Estimates, from a fitted model

We study B2Cr5Ge (#140), whose ML-estimated volume per atom is 10.44 Å³/atom.
We study CeP6Pd15Sn, whose ML-estimated volume per atom is 15.24 Å³/atom.
We study CsSb3O8, whose ML-estimated volume per atom is 15.03 Å³/atom.
We study Ba2Fe3AgO6 (Fmmm), whose ML-estimated volume per atom is 15.59 Å³/atom.
We study F7K3Zr, whose ML-estimated volume per atom is 16.78 Å³/atom.
We study Cl6PdS2, whose ML-estimated volume per atom is 26.3 Å³/atom.
We study H5NRb3Ta3, whose ML-estimated volume per atom is 17.73 Å³/atom.
We study F6FeKV, whose ML-estimated volume per atom is 14.23 Å³/atom.